Estimated by a model fitted to DFT

hexagonal Ti(0001) deposited on rhombohedral KTbS2(10-14); ML-r2SCAN+rVV10 (remark: this method failed a lab check: work of separation); ideal work of separation (W_sep): 2.01 J m-2
P42/ncm AuI(001) on Ibam Ba2ZnAs2(010); ML-r2SCAN+rVV10; ideal work of separation (W_sep): 0.41 J m-2